Surrogate-model predictions

Crystal  Functional  Remark  Work of separation [J/m²]
orthorhombic TiGe2(111) on P-Ti3AlC(110)  surrogate r2SCAN+rVV10  -  4.12
orthorhombic BaAg2(011) on tetragonal Nb21S8(110)  surrogate r2SCAN+rVV10  -  1.86
Pnma CoB(001) on P-31c Ti6O(0001)  surrogate r2SCAN+rVV10  -  6.4
cubic Sc3InN(100) on full-Heusler Co2FeGa(100)  surrogate r2SCAN+rVV10  -  3.64
tetragonal BaAl2Te4(100) on cubic KCl(100)  surrogate r2SCAN+rVV10  -  0.17
cubic RuSi(100) on tetragonal ThOTe(001)  surrogate r2SCAN+rVV10  -  0.87
P6/mmm LaGa2(0001) on Pm-3m ZrIr3(111)  surrogate r2SCAN+rVV10  -  3.68
I-4 ZnAl2Se4(100) on P4/nmm ThOS(001)  surrogate r2SCAN+rVV10  -  0.34
Al(001)/Sn-ended CaSnO3(010)  surrogate r2SCAN+rVV10  this method failed a lab check: a work of adhesion's change between two substrates  2.48
trigonal ZrTe2(0001) on rhombohedral LiPb(01-12)  surrogate r2SCAN+rVV10  -  0.61
cubic La2O3(110) on orthorhombic LaScO3(100)  surrogate r2SCAN+rVV10  -  1.63
I41md TaP(001) on P21/m HfTe3(001)  surrogate r2SCAN+rVV10  -  2.83
I41/amd Mo2N(100) on P63mc BeO(10-10)  surrogate r2SCAN+rVV10  this method failed a lab check: work of separation  1.06
cubic BaNbO3(100) on cubic SrZrO3(100)  surrogate r2SCAN+rVV10  this method failed a lab check: work of separation  3.03
hexagonal V2AlC(0001) on zinc-blende BN(111)A  surrogate r2SCAN+rVV10  this method failed a lab check: work of separation  4.33
body-centered cubic W(100) on tetragonal AlInAs2(100) [zincblende (110)]  surrogate r2SCAN+rVV10  this method failed a lab check: work of separation  3.31